{"compound": "BaO₆(100) surface", "space_group": "C2/c", "system": "from the bulk band edges", "method": "ML-DFT-r2SCAN", "ionization potential [eV]": 5.42}
{"compound": "GaN/In0.0625Al0.875Ga0.0625N on GaN(0001)", "method": "ML-HSE06 with spin–orbit coupling", "remark": "this method failed a lab check", "electron barrier from the first layer into the second [eV]": 0.89}
{"compound": "CaTlAsCl₆", "space_group": "P312", "method": "ML-r²SCAN+rVV10", "formation energy [eV/atom]": -1.53}
{"compound": "single-layer antimonene on a PtTe electrode", "method": "ML-r²SCAN+rVV10 with HSE06 band edges", "remark": "this method failed a lab check", "electron barrier [eV]": 1.11}
{"compound": "barium magnesium titanium nitride (BaMgTi₂N₄)", "space_group": "P4mm", "method": "ML-DFT-r2SCAN", "hole mass [m_e]": 0.87}
{"compound": "(Y,Dy)O_x-inserted amorphous SiO₂/HfO₂ (inserted cations: 75% Y, 25% Dy)", "method": "ML-DFT-r2SCAN", "remark": "a learned potential made the glass; this method failed a lab check; the HfO2 is largely crystalline", "threshold shift [V]": -0.390}
{"compound": "junction between Y₀.₅Bi₀.₅Sc₀.₅In₀.₅O₃ and PbHfO₃ grown on SrTiO₃(001)", "method": "an ML model of a dielectric-dependent hybrid with spin–orbit coupling", "remark": "this method failed a lab check", "electron barrier from the first layer into the second [eV]": -1.30}
{"compound": "Hf₂ErY₇Na₈Si₁₄O₄₈", "space_group": "P1̄", "system": "Y diffusion via vacancies, ion charge: 2, path: the easiest", "method": "ML-r²SCAN on a learned potential's paths", "migration barrier [eV]": 2.60}
{"compound": "non-crystalline Zr₀.₄₃La₀.₃₂Nb₀.₂₅O₁.₉₆₅", "method": "ML-r²SCAN+rVV10", "remark": "a learned potential made the glass", "density [g/cm³]": 5.58}
{"compound": "Ti (101̄0) on a Ru (101̄1) substrate", "method": "ML-r²SCAN+rVV10", "remark": "this method failed a lab check", "work of separation [J/m²]": 6.00}
{"compound": "Zr5Ge3 on Si(110), with segregated La", "method": "ML-r²SCAN with HSE06 band edges", "remark": "this method failed a lab check", "electron barrier [eV]": 0.31}
{"compound": "W (tungsten)", "system": "isolated Pd impurity", "method": "ML-DFT-r2SCAN", "heat of solution from its element [eV]": 1.48}
{"compound": "Ni₃P (110) contact to LaLuO₃ (111)", "method": "ML-r²SCAN+rVV10 with HSE06 band edges", "remark": "this method failed a lab check", "electron barrier [eV]": 3.66}
{"compound": "bilayer TaCoSe₄", "method": "ML-r²SCAN+rVV10", "remark": "this method failed a lab check", "work of separation [J/m²]": 0.345}
{"compound": "C₃₀H₄₆(001) surface", "space_group": "P1̄", "method": "ML-DFT-r2SCAN", "ionization potential [eV]": 4.03}
{"compound": "Li2ZrReN3", "space_group": "P21/c", "system": "(100) surface", "method": "ML-r²SCAN+rVV10", "surface energy [J/m2]": 0.84}
{"compound": "FeTaLi₂Fr₂Br₉", "space_group": "Pmmn", "method": "ML-r²SCAN+U+rVV10", "electron effective mass [m_e]": 8.1}
{"compound": "Al in Mo at 900 K", "method": "ML-DFT-r2SCAN", "free energy of segregation to grain boundaries [eV]": -0.22}
{"compound": "Sn (100)/W₂B (101) interface", "method": "ML-r²SCAN+rVV10", "remark": "this method failed a lab check", "work of separation [J/m²]": 2.98}
{"compound": "intermetallic Y₈Ni", "space_group": "Fm3̄m", "method": "ML-DFT-PBEsol", "bulk modulus [GPa]": 43.3}
{"compound": "Y2O3", "space_group": "Pnma", "system": "Cl on O's site", "method": "ML-r²SCAN with HSE06 band edges", "remark": "further charges may be stable", "transition level above valence band (+1/0) [eV]": 4.21}
{"compound": "amorphous As17Ge6S70Se7", "method": "an ML model of a learned potential", "density [g/cm³]": 2.63}
{"compound": "magnesium scandium nitride (Mg₃ScN₃)", "space_group": "P6₃/mmc", "system": "neutral N vacancy defect, N-rich", "method": "ML-DFT-r2SCAN", "formation energy [eV]": 3.58}
{"compound": "intermetallic Zr₂Nb₂Pt", "space_group": "I4/mmm", "method": "ML-DFT-r2SCAN", "shear modulus [GPa]": 53}
{"compound": "Ca3Si2Sn2Hg4Sb12", "space_group": "Cmmm", "system": "neutral Sb vacancy, Sb-rich", "method": "ML-r²SCAN+rVV10", "formation energy [eV]": 0.50}
{"compound": "uranium technetium carbide (UTcC₂)", "space_group": "Pnma", "system": "(001) slab", "method": "ML-DFT-r2SCAN", "work function [eV]": 4.19}
{"compound": "gadolinium platinum silicide (GdPt₃Si)", "space_group": "P4mm", "method": "ML-r²SCAN+rVV10", "estimated band gap [eV]": 0.00}
{"compound": "Na2La6Al3Ge6N17", "space_group": "F-43m", "method": "ML-DFT-r2SCAN", "static dielectric constant": 22.2}
{"compound": "intermetallic Ta₂Cu₂Ag", "space_group": "P4/mbm", "method": "ML-DFT-r2SCAN", "formation energy [eV/atom]": 0.16}
{"compound": "yttrium nickel gallium silicide (Y₂NiGaSi₅)", "space_group": "Amm2", "system": "(Si_Ni + Ni_Si) defect complex, charge: 0", "method": "ML-DFT-r2SCAN", "energy to exchange two nearby atoms [eV]": 1.28}
{"compound": "non-crystalline Sn₀.₅₇Zn₀.₄₃Ox", "method": "ML-r²SCAN+rVV10", "remark": "a learned potential made the glass", "formation energy [eV/atom]": -1.69}
{"compound": "BaClBr", "space_group": "Pnma", "method": "ML-r²SCAN+rVV10", "remark": "without LO-TO splitting", "highest zone-center phonon [cm-1]": 175}